Machine-learning estimates, not calculations

Task: estimate the estimated r²SCAN+rVV10 result for the TiRe(110) (Pm$\bar{3}$m)/potassium antimonide (10$\bar{1}$0) (P6$_3$/mmc) interface (remark: this method failed a lab check: work of separation).
Answer: work of separation 1.07 J/m^2

Task: estimate the estimated r²SCAN+rVV10 result for the vanadium monoboride (010) (Cmcm)/yttrium monosilicide (001) (Cmcm) interface.
Answer: work of separation 3.33 J/m^2

Q: What does estimated r²SCAN+rVV10 give for Pm-3m NiAl(110) on R-3m KDyS2(10-14) (remark: this method failed a lab check: work of separation)?
A: The work of separation is 0.94 J/m^2.

Task: estimate the estimated r²SCAN+rVV10 result for Sb(0001) on YSi(010) (CrB structure) (remark: this method has passed no lab check, and failed one on pairs that react).
Answer: work of separation 1.21 J/m^2

Q: What does estimated r²SCAN+rVV10 give for I4/m Nb21S8(110) on C2/m Zn2V2O7(110) (remark: this method failed a lab check: work of separation)?
A: The work of separation is 2.99 J/m^2.

Q: What does estimated r²SCAN+rVV10 give for P6/mmm TaB2(10-11) on Pnma YAlO3(001) (remark: this method failed a lab check: work of separation)?
A: The work of separation is 1.58 J/m^2.

Task: estimate the estimated r²SCAN+rVV10 result for the ferric oxide (10$\bar{1}$1) (R$\bar{3}$c)/molybdenum trioxide (100) (Pnma) interface.
Answer: work of separation 0.32 J/m^2

Task: estimate the estimated r²SCAN+rVV10 result for Ga(010) on TiSi2(010) (C49 structure) (remark: this method has passed no lab check, and failed one on pairs that react).
Answer: work of separation 2.16 J/m^2

Q: What does estimated r²SCAN+rVV10 give for the LuMg(110) (Pm$\bar{3}$m)/LaMg$_2$(100) (Fd$\bar{3}$m) interface?
A: The work of separation is 1.87 J/m^2.

Task: estimate the estimated r²SCAN+rVV10 result for the cadmium telluride (110) (F$\bar{4}$3m)/potassium chloride (100) (Fm$\bar{3}$m) interface.
Answer: work of separation 0.21 J/m^2

Q: What does estimated r²SCAN+rVV10 give for Im-3m Ta(100) on C2/c Y2GeO5(10-1) (remark: this method failed a lab check: work of separation)?
A: The work of separation is 2.47 J/m^2.

Task: estimate the estimated r²SCAN+rVV10 result for the titanium aluminide (101) (P4/mmm)/tungsten monoboride (001) (I4$_1$/amd) interface.
Answer: work of separation 4.38 J/m^2

Q: What does estimated r²SCAN+rVV10 give for the silver(110) (Fm$\bar{3}$m)/barium bromide (101) (Pnma) interface (remark: this method failed a lab check: work of separation)?
A: The work of separation is 0.46 J/m^2.

Task: estimate the estimated r²SCAN+rVV10 result for the rhenium(10$\bar{1}$1) (P6$_3$/mmc)/Ba$_3$P$_2$O$_8$(0001) (R$\bar{3}$m) interface (remark: this method failed a lab check: work of separation).
Answer: work of separation 0.75 J/m^2

Q: What does estimated r²SCAN+rVV10 give for the tantalum diboride (10$\bar{1}$1) (P6/mmm)/copper aluminum oxide (01$\bar{1}$2) (R$\bar{3}$m) interface (remark: this method failed a lab check: work of separation)?
A: The work of separation is 0.99 J/m^2.

Task: estimate the estimated r²SCAN+rVV10 result for the BaMoO$_3$(110) (Pm$\bar{3}$m)/NaTmS$_2$(10$\bar{1}$4) (R$\bar{3}$m) interface (remark: this method failed a lab check: work of separation).
Answer: work of separation 0.9 J/m^2

Task: estimate the estimated r²SCAN+rVV10 result for a nickel(111)/CrB-structured yttrium monosilicide (010) stack (remark: this method has passed no lab check, and failed one on pairs that react).
Answer: work of separation 3.06 J/m^2

Task: estimate the estimated r²SCAN+rVV10 result for Pm-3m LiTl(100) on Pm-3m KMgH3(100) (remark: this method failed a lab check: work of separation).
Answer: work of separation 0.4 J/m^2

Task: estimate the estimated r²SCAN+rVV10 result for the terbium monotelluride (100) (Fm$\bar{3}$m)/Cu$_3$Al(001) (Pmmn) interface.
Answer: work of separation 1.43 J/m^2

Q: What does estimated r²SCAN+rVV10 give for the indium bismuthide (102) (P4/nmm)/yttrium tantalate (001) (P2/c) interface (remark: this method failed a lab check: work of separation)?
A: The work of separation is 0.47 J/m^2.

Q: What does estimated r²SCAN+rVV10 give for the barium trisulfide (001) (P$\bar{4}$2$_1$m)/cadmium telluride (110) (F$\bar{4}$3m) interface?
A: The work of separation is 0.38 J/m^2.

Task: estimate the estimated r²SCAN+rVV10 result for Fm-3m Th(100) on Fm-3m SrSe(100) (remark: this method failed a lab check: work of separation).
Answer: work of separation 0.74 J/m^2

Q: What does estimated r²SCAN+rVV10 give for the tantalum(110) (Im$\bar{3}$m)/palladium sulfide (101) (P4$_2$/m) interface (remark: this method failed a lab check: work of separation)?
A: The work of separation is 3.97 J/m^2.

Q: What does estimated r²SCAN+rVV10 give for the titanium trialuminide (101) (I4/mmm)/pentatantalum trisilicide (110) (I4/mcm) interface?
A: The work of separation is 4.57 J/m^2.

Task: estimate the estimated r²SCAN+rVV10 result for the Ta$_2$Ni(110) (I4/mcm)/titanium diantimonide (110) (I4/mcm) interface.
Answer: work of separation 3.43 J/m^2

Q: What does estimated r²SCAN+rVV10 give for Fm-3m ZrN(100) on P63/mmc NiSb(10-10)?
A: The work of separation is 1.42 J/m^2.

Q: What does estimated r²SCAN+rVV10 give for the lead(100) (Fm$\bar{3}$m)/alumina(01$\bar{1}$2) (R$\bar{3}$c) interface (remark: this method failed a lab check: work of separation)?
A: The work of separation is 0.6 J/m^2.

Task: estimate the estimated r²SCAN+rVV10 result for the praseodymium hexaboride (111) (Pm$\bar{3}$m)/LaCu$_2$(0001) (P6/mmm) interface.
Answer: work of separation 2.26 J/m^2

Task: estimate the estimated r²SCAN+rVV10 result for the trititanium aluminide (10$\bar{1}$0) (P6$_3$/mmc)/LaCu$_2$(0001) (P6/mmm) interface.
Answer: work of separation 3.28 J/m^2

Task: estimate the estimated r²SCAN+rVV10 result for Immm RbO(001) on Ama2 Sr2GeSe4(010).
Answer: work of separation 0.84 J/m^2

Q: What does estimated r²SCAN+rVV10 give for the barium zirconate (100) (Pm$\bar{3}$m)/strontium disulfide (001) (I4/mcm) interface?
A: The work of separation is 0.61 J/m^2.

Task: estimate the estimated r²SCAN+rVV10 result for the bismuth(0001) (R$\bar{3}$m)/antimony(0001) (R$\bar{3}$m) interface.
Answer: work of separation 0.47 J/m^2